Surrogate-model predictions

{"compound": "MoC(11-20) (P-6m2)/K2MgH4(001) (I4/mmm) stack", "method": "estimated r2SCAN+rVV10", "remark": "this method failed a lab check: work of separation", "work of separation [J m⁻²]": 0.74}
{"compound": "Fm-3m Co2FeAl(111) on Fm-3m ZrO2(111)", "method": "estimated r2SCAN+rVV10", "remark": "this method failed a lab check: work of separation", "work of separation [J m⁻²]": 1.47}
{"compound": "SrGa4(112) (I4/mmm)/GdSb(100) (Fm-3m) stack", "method": "estimated r2SCAN+rVV10", "work of separation [J m⁻²]": 1.34}
{"compound": "P-3m1 La2O3(0001) on Fm-3m BaSe(100)", "method": "estimated r2SCAN+rVV10", "work of separation [J m⁻²]": 0.63}
{"compound": "Nb3B4(101) (Immm)/CdF2(111) (Fm-3m) stack", "method": "estimated r2SCAN+rVV10", "remark": "this method failed a lab check: work of separation", "work of separation [J m⁻²]": 1.94}
{"compound": "Pd3Te2(110) (Cmcm)/Ag3Sn(100) (Pmmn) stack", "method": "estimated r2SCAN+rVV10", "work of separation [J m⁻²]": 1.6}
{"compound": "TiAl-ended antiperovskite-type Ti3AlN(001)–Nb(110) interface", "method": "estimated r2SCAN+rVV10", "remark": "this method has passed no lab check, and failed one on pairs that react", "work of separation [J m⁻²]": 3.45}
{"compound": "P-62m Pt2Ge(11-21) on Fm-3m Au(111)", "method": "estimated r2SCAN+rVV10", "work of separation [J m⁻²]": 2.34}
{"compound": "Cu3Au(111) on HfC(110) (rock salt structure)", "method": "estimated r2SCAN+rVV10", "remark": "this method has passed no lab check, and failed one on pairs that react", "work of separation [J m⁻²]": 3.64}
{"compound": "Sn(100) (I41/amd)/Ba4Ta2O9(10-10) (P63/m) stack", "method": "estimated r2SCAN+rVV10", "remark": "this method failed a lab check: work of separation", "work of separation [J m⁻²]": 0.49}
{"compound": "Fm-3m LuN(100) on P21/m Zn3Mo2O9(001)", "method": "estimated r2SCAN+rVV10", "work of separation [J m⁻²]": 1.54}
{"compound": "Fm-3m Cs2GeF6(110) on Pm-3m Na3OCl(110)", "method": "estimated r2SCAN+rVV10", "work of separation [J m⁻²]": 0.46}
{"compound": "Nb(100) (Im-3m)/AgInTe2(001) (I-42d) stack", "method": "estimated r2SCAN+rVV10", "remark": "this method failed a lab check: work of separation", "work of separation [J m⁻²]": 2.53}
{"compound": "CoGe(100) (C2/m)/ZnSb(001) (Pbca) stack", "method": "estimated r2SCAN+rVV10", "remark": "this method failed a lab check: work of separation", "work of separation [J m⁻²]": 1.44}
{"compound": "NiSi2(110) (Fm-3m)/Ca3AsN(100) (Pnma) stack", "method": "estimated r2SCAN+rVV10", "remark": "this method failed a lab check: work of separation", "work of separation [J m⁻²]": 1.02}
{"compound": "WN(10-12) (P-6m2)/MoSe2(0001) (P63/mmc) stack", "method": "estimated r2SCAN+rVV10", "remark": "this method failed a lab check: work of separation", "work of separation [J m⁻²]": 1.25}
{"compound": "Ti3SiC2(0001) (P63/mmc)/InTe(100) (Fm-3m) stack", "method": "estimated r2SCAN+rVV10", "work of separation [J m⁻²]": 2.95}
{"compound": "NbAs2(001) (C2/m)/TiAl(110) (P4/mmm) stack", "method": "estimated r2SCAN+rVV10", "work of separation [J m⁻²]": 2.9}
{"compound": "InGaO3(0001) (P63/mmc)/Xe(111) (Fm-3m) stack", "method": "estimated r2SCAN+rVV10", "work of separation [J m⁻²]": 0.17}
{"compound": "Pt2Si(112) (I4/mmm)/SrS(100) (Fm-3m) stack", "method": "estimated r2SCAN+rVV10", "remark": "this method failed a lab check: work of separation", "work of separation [J m⁻²]": 1}
{"compound": "P4/mmm FeNi(101) on Fm-3m SrCl2(111)", "method": "estimated r2SCAN+rVV10", "remark": "this method failed a lab check: work of separation", "work of separation [J m⁻²]": 0.66}
{"compound": "YNiBi(110) (F-43m)/PbSe(100) (Fm-3m) stack", "method": "estimated r2SCAN+rVV10", "work of separation [J m⁻²]": 1.13}
{"compound": "Cu(100) (Fm-3m)/LuNiSb(110) (F-43m) stack", "method": "estimated r2SCAN+rVV10", "remark": "this method failed a lab check: work of separation", "work of separation [J m⁻²]": 2.59}
{"compound": "TiO2(001) (anatase type)–Li(110) interface", "method": "estimated r2SCAN+rVV10", "remark": "this method failed a lab check: a work of adhesion's change between two substrates", "work of separation [J m⁻²]": 2.16}
{"compound": "P21/c Co2Al9(001) on Fm-3m VN(100)", "method": "estimated r2SCAN+rVV10", "work of separation [J m⁻²]": 2.1}
{"compound": "Pnma YF3(010) on Pm-3m RbHgF3(110)", "method": "estimated r2SCAN+rVV10", "work of separation [J m⁻²]": 0.98}
{"compound": "Nb2AlC(0001) (P63/mmc)/Zn2V2O7(110) (C2/m) stack", "method": "estimated r2SCAN+rVV10", "remark": "this method failed a lab check: work of separation", "work of separation [J m⁻²]": 3.52}
{"compound": "P21/m HfTe3(001) on I4/mmm Bi2O2Se(103)", "method": "estimated r2SCAN+rVV10", "remark": "this method failed a lab check: work of separation", "work of separation [J m⁻²]": 0.4}
{"compound": "Fm-3m Cu(111) on I4/m Zr5Te4(100)", "method": "estimated r2SCAN+rVV10", "work of separation [J m⁻²]": 1.11}
{"compound": "P-3m1 TiTe2(0001) on P63/mmc Ti3Al(0001)", "method": "estimated r2SCAN+rVV10", "work of separation [J m⁻²]": 1.7}
{"compound": "Pd7Se4(010) (P21212)/FeAl6(100) (Cmcm) stack", "method": "estimated r2SCAN+rVV10", "work of separation [J m⁻²]": 3.16}
{"compound": "YMg(110) (Pm-3m)/NaYS2(10-14) (R-3m) stack", "method": "estimated r2SCAN+rVV10", "remark": "this method failed a lab check: work of separation", "work of separation [J m⁻²]": 0.94}